Output of a DFT surrogate for known or invented materials (not calculations)

ML-r²SCAN predicts that GdHBrF (R3̄m) has an average electron effective mass of 18.1 m_e.